Learned estimates of DFT results (not calculations)

## Cs2PdCl2F4 (space group I4/mmm)
ML-r²SCAN results
formation energy per atom: -2.05 eV per atom

## a-Al<sub>2</sub>O<sub>3</sub>-HfO<sub>2</sub>-Ta<sub>2</sub>O<sub>5</sub>-ZrO<sub>2</sub> (29 mol% Al<sub>2</sub>O<sub>3</sub>, 11 mol% ZrO<sub>2</sub> and 9 mol% Ta<sub>2</sub>O<sub>5</sub>, balance HfO<sub>2</sub>)
ML-r2SCAN+rVV10 results
remark: a learned potential made the glass
ρ: 6.80 g cm⁻³

## AsMg<sub>4</sub>(110) surface (space group I4/m, #87)
ML-r²SCAN results
electron work function: 3.41 eV

## O<sub>5</sub>PdSe<sub>2</sub> (space group C2/c, #15), sulfur at the oxygen position (S<sub>O</sub>)
ML-r2SCAN+rVV10 with HSE06 band edges results
remark: further charges may be stable
transition level ε(+1/0) measured from the VBM: 0.58 eV